{"formula": "W2PtSi", "sg": "P4mm, tetragonal", "xc": "ML-r²SCAN", "free-carrier plasma energy without interband screening [eV]": 3.98}
{"formula": "N-terminated TaN (0001) (tungsten carbide type) covered by Pd (111)", "xc": "ML-r²SCAN+rVV10", "remark": "this method failed a lab check", "contact angle (CA) [degrees]": 58}
{"formula": "Cs4PuSe4", "sg": "C2/m, monoclinic", "xc": "ML-r²SCAN+rVV10", "ΔE to next CB (same spin) [eV]": 0.03}
{"formula": "ordered Cs0.5K0.5CaBi", "sg": "P4mm, tetragonal", "xc": "ML-r²SCAN shifted to the HSE06 gap with spin–orbit coupling", "photon energy at which the direct absorption coefficient reaches 10 μm⁻¹ [eV]": 2.04}